GaN covered by a-Zr0.7Sr0.3O1.7 was studied in ML-r2SCAN with hybrid band edges (remark: a learned potential made the glass; this method failed a lab check), where its electron barrier equals 1.7 eV.
Within ML-r2SCAN+rVV10 with HSE06 band edges, an Au(001)/Ca-terminated CaZrO3(010) stack is found to have an electron barrier of 2.8 eV.
Within ML-r2SCAN on a learned potential's paths, Cu_{i} diffusion in TiVCu4In2 (#123) (path: the easiest) is found to have a migration barrier of 0.1 eV.
a (0 1 -2)-oriented Si2SnGeS8 surface (#2) was studied in ML-r2SCAN+rVV10, where its ionization potential equals 6.4 eV.
Within an ML model of the study of adsorption in HSE06 (starting from r2SCAN+rVV10's structures), a (1 0 -1)-oriented Fe2P3 surface (#12) is found to have an adsorption energy of S by HSE06 of -0.5 eV.
an ErAu/Si(111) Schottky contact, with interfacial In was studied in ML-r²SCAN, where its interface energy equals 0.4 J/m².
Within ML-r²SCAN, MgAuZn11 (#12) is found to have a formation energy of 0.0 eV/atom.
Within ML-HSE, Sb3Cr2O8 (#5) is found to have an electronic permittivity of 4.6.
Within ML-r2SCAN+U, the (11-2) surface of La2NiMnO6 (P21/c) is found to have an ionization potential of 5.9 eV.
Within ML-r2SCAN+rVV10, non-crystalline Sn0.55Hf0.23Zn0.13Ga0.09O1.82 (remark: a learned potential made the glass) is found to have a density of 7.1 g/cm³.
Sr2Mn2O5 (Pnma) was studied in ML-r2SCAN+U, where its shear modulus equals 69 GPa.
Within ML-HSE, a Li-for-Mg substitution (Li_{Mg}) in Mg2VN3 (#36) (remark: further charges may be stable) is found to have a transition level above valence band (0/-1) of 0.4 eV.
MgSiTe2 (#191) was studied in ML-r2SCAN+rVV10, where its shear modulus equals 31 GPa.
Within ML-r²SCAN, ScSbO4 (P21/c) is found to have a bulk modulus of 194 GPa.
monolayer WSSe (Se side down)/IrTe2 was studied in ML-r2SCAN+rVV10 with HSE06 band edges (remark: this method failed a lab check), where its electron barrier equals 1.4 eV.
Within ML-r²SCAN, GeSiTe (#8) (remark: without LO-TO splitting) is found to have a highest zone-center phonon of 460 cm-1.
ordered LaTe1.125S0.875 (#31) was studied in ML-r²SCAN, where its bulk modulus equals 56 GPa.
Within ML-HSE06 with spin–orbit coupling, AlAs0.5625Sb0.4375/GaAs0.1875Sb0.8125 on In0.25Ga0.75As(001) (remark: this method failed a lab check) is found to have an electron barrier from the first layer into the second of 0.1 eV.
Mg6Zr3Zn2Cu (#47) was studied in ML-r²SCAN, where its plasma frequency equals 3.2 eV.
the a-SiO2/a-HfO2 interface with Ti–La oxide interlayer (cation ratio 75:25) was studied in ML-r²SCAN (remark: a learned potential made the glass; this method failed a lab check; the HfO2 is largely crystalline), where its threshold shift equals -0.22 V.
Within ML-r2SCAN+rVV10, the AgBiP2Te6 bilayer (remark: this method failed a lab check) is found to have a work of separation of 0.30 J/m².
Within ML-r²SCAN, InNi3Rh12 (#123) is found to have a shear modulus of 113 GPa.
Within ML-r2SCAN+rVV10, C20H20Br4CuN14 (#2) is found to have a hole mass of 14 m_e.
Within ML-r2SCAN+rVV10, a (11-21)-oriented FrRbS surface (#189) is found to have an ionization potential of 2.5 eV.
Within ML-r2SCAN+rVV10, a Na(110)/BeAl2O4(100) stack (remark: this method failed a lab check) is found to have a work of separation of 1.3 J/m².
Within ML-r2SCAN+rVV10 with HSE06 band edges, ZnAl2Te4(100) on top of hexagonal MoTe2(0001) is found to have a valence offset (film less substrate) of -1.1 eV.
Nb2SeMo2 (R-3m) was studied in ML-r²SCAN, where its bulk modulus equals 177 GPa.
Hf2Si on CdTe(001) was studied in ML-r²SCAN, where its interface energy equals 0.7 J/m².
a-Ga0.71Si0.29 was studied in ML-r2SCAN+D3 (remark: a learned potential made the glass), where its formation energy equals -0.5 eV/atom.
Sc2SnSe4 (#62) was studied in ML-r2SCAN+rVV10, where its shear modulus equals 29 GPa.
Within ML-GGA-PBEsol, La31Ti (#62) is found to have a shear modulus of 14 GPa.
The (0001) surface of W2BiC (P63/mmc) was studied in ML-GGA-PBEsol, where its work function equals 4.1 eV.